These calculated values have been blurred a little, so none is exact.

Evaluating the binding energy (positive if they attract) (v_Ca(0) + F_i(0) → v_Ca–F_i(0)) for a vacancy of Ca next to interstitial F in CaF2 (Fm-3m) (remark: the host may rearrange around v_Ca(0)) with approximate PBE0 gives 1.35 eV.
Within approximate HSE06, the transition level above valence band (+2/+1) for C on Ga's site next to In on Ga's site in wurtzite GaN (P63mc) comes to about 0.86 eV.
The table lists the approximate HSE06 transition level below conduction band (+1/0) for F on O's site next to In on Hf's site in monoclinic HfO2 (P21/c) as about 4.8 eV.
Applied to substitutional N on the As or P site at the In0.5Ga0.5P/GaAs(001) heterointerface (1.56·10¹⁴ at./cm²), approximate HSE06 gives the segregation energy (from the interior of GaAs) as -0.2 eV.
For diffusion of Ti-site Ga via Ti vacancies in TiO2 (P42/mnm, #136, rutile, net charge -5) (remark: The guest and the vacancy have formal charges of one sign, so they may repel, and be kept together only by the definition), the approximate HSE06 migration barrier (within the (0 0 1) plane) is 1.4 eV.
Entry for a tetragonal MnPt(001) contact to tetragonal LaCuOS(001) (remark: this method failed a lab check: a barrier's change between two metals on one substrate): approximate r²SCAN+rVV10 with HSE06 band edges electron barrier = 2.2 eV.
If approximate HSE06 is used for an Al dopant on a Ga site next to a Fe dopant on a Ga site in monoclinic Ga2O3, the resulting transition level below conduction band (0/-1) is about 0.82 eV.
With approximate r²SCAN (VASP, unrelaxed), the segregation energy from the bulk for the S-doped a-Ti0.50Si0.50/Si contact (wide sample 2, dopant on Si site 7 in plane 1, coordination: 4 Ti + 3 Si) is about -0.86 eV.
